Within ML-r²SCAN, monoclinic Cs5SrGa3H13 [#8] (at a temperature of 300 K) is found to have an isotopically pure lattice thermal conductivity of 0.65 W/mK. Within ML-r2SCAN with HSE06 band edges, a WB/Si (001) Schottky junction, with segregated O (remark: this method failed a lab check) is found to have an electron Schottky barrier of 0.59 eV. A (041)-oriented surface of orthorhombic Zr3ZnB [#63] was studied in ML-r²SCAN, where its surface formation energy equals 1.92 J m⁻². Within ML-r²SCAN, the crystalline Ta3YN4/amorphous HfO2 interface, interfacial oxygen 2 nm⁻² (remark: a learned potential made the glass) is found to have a work of adhesion W_ad for rigid separation of 3.19 J m⁻². the amorphous Si0.5Sm0.5O1.27N0.32/4H-SiC interface was studied in ML-r2SCAN with hybrid band edges (remark: a learned potential made the glass; this method failed a lab check; 4f levels left out), where its conduction band discontinuity (Si0.5Sm0.5O1.27N0.32 relative to 4H-SiC) equals 1.29 eV. Within ML-r2SCAN+rVV10, rhombohedral LaScTe2 [#160] is found to have a bulk elastic modulus of 64 GPa. a Pt2Si/ZnS (001) Schottky junction was studied in ML-r²SCAN, where its interface energy E_int equals 1.27 J m⁻². Within ML-r²SCAN, Pt3Ga on amorphous HfO2 (remark: a learned potential made the glass) is found to have a work of adhesion W_ad for rigid separation of 1.44 J m⁻². Within ML-r²SCAN, a (001)-oriented surface of tetragonal Ag2BeSnS4 [#121] is found to have an ionization energy of 4.97 eV. Within ML-r2SCAN+rVV10, orthorhombic Pb5Se4 [#17] is found to have a ΔE_f of -0.49 eV atom⁻¹. Within ML-HSE06 with spin–orbit coupling, the AlxGa1−xN (x = 0.1875)/InxGa1−xN (x = 0.375) heterojunction, coherently strained to (0001)-oriented Al0.1875Ga0.8125N (remark: this method failed a lab check) is found to have a conduction band discontinuity ΔE_c (positive if higher in In0.375Ga0.625N) of -1.18 eV. Within ML-r²SCAN, glassy Si6Sb37Se57 (remark: a learned potential made the glass) is found to have a dielectric constant κ (static) of 22.0. β-Al1.25Ga0.75O3/β-Al0.25In0.25Ga1.5O3 on β-Al0.75Ga1.25O3(001) was studied in an ML model of a dielectric-dependent hybrid with spin–orbit coupling (remark: this method failed a lab check), where its valence band discontinuity ΔE_v (positive if higher in β-Al1.25Ga0.75O3) equals -0.26 eV. Within ML-HSE06, SrMg2Ga2N4 [P4/m] is found to have a predicted energy gap of 2.91 eV. Within ML-r²SCAN, monoclinic Ta3Zn7 [#12] is found to have a G-modulus of 67 GPa. Within ML-r2SCAN+rVV10 with HSE06 band edges, Na (110) on top of tetragonal zirconia-type ZrO2 (101) is found to have an electron Schottky barrier of 0.57 eV.